Estimated by a model fitted to DFT

ML-predicted r2SCAN+rVV10 predicts that monoclinic La2SiO5(100) on an orthorhombic ZnSiN2(010) substrate has an interface separation energy of 1.57 J/m2.
ML-predicted r2SCAN+rVV10 gives I4/mmm Ba2ZnN2(101) on I-42d AgInS2(110) an interface separation energy of 0.57 J/m2.
ML-predicted r2SCAN+rVV10 gives a Pt3Sn(111) coating on Ta-terminated Ta2N(0001) (remark: this method has passed no lab check, and failed one on pairs that react) a work of interfacial separation per unit area of 5.52 J/m2.
ML-predicted r2SCAN+rVV10 gives Cmc21 Ag2GeS3(100) on Fm-3m PbTe(110) an interface separation energy of 0.43 J/m2.
ML-predicted r2SCAN+rVV10 gives Pnma CaZrO3(001) on Cmcm AgCuS(010) an interface separation energy of 0.64 J/m2.
ML-predicted r2SCAN+rVV10 predicts that a Zn(0001) coating on IrSi(011) (remark: this method has passed no lab check, and failed one on pairs that react) has a work of interfacial separation per unit area of 1.99 J/m2.
ML-predicted r2SCAN+rVV10 gives trigonal Nd2O3(0001) on a tetragonal MgGeAs2(110) substrate an interface separation energy of 1.04 J/m2.
ML-predicted r2SCAN+rVV10 predicts that cubic MgRh2O4(110) on an orthorhombic BiInO3(010) substrate has an interface separation energy of 2.73 J/m2.
ML-predicted r2SCAN+rVV10 predicts that P63/mmc PtSb(10-10) on P6222 NbGe2(10-10) has an interface separation energy of 1.68 J/m2.
ML-predicted r2SCAN+rVV10 predicts that hexagonal Pd2Si(10-10) on a cubic BAs(110) substrate (remark: this method failed a lab check: work of separation) has an interface separation energy of 1.98 J/m2.
ML-predicted r2SCAN+rVV10 gives trigonal SrMg2Bi2(10-11) on a hexagonal CaP(10-10) substrate an interface separation energy of 1.07 J/m2.
ML-predicted r2SCAN+rVV10 gives tetragonal FePt(100) on a cubic Au(100) substrate an interface separation energy of 3.57 J/m2.